crystal; functional; remark; work of adhesion (Wad) [J m-2]
RuS2 bilayer; ML-r2SCAN+rVV10; this method failed a lab check; 0.445
bilayer NbRuSe4; ML-r2SCAN+rVV10; this method failed a lab check; 0.371